| Compound | Symmetry | Method | Remark | Highest-frequency Γ mode without LO–TO splitting [1/cm] |
|---|---|---|---|---|
| Sr3LiCaSbO7 | No. 167 | ML-r²SCAN | without LO-TO splitting | 674 |
| Ba4InCu2SnS10 | No. 14 | ML-r2SCANh | without LO-TO splitting | 398 |
| Cs2PtI2Br4 | I4/mmm | ML-r2SCAN+rVV10 | without LO-TO splitting | 223 |
| KBH4 (potassium tetrahydridoborate) | No. 62 | ML-r²SCAN | without LO-TO splitting | 2509 |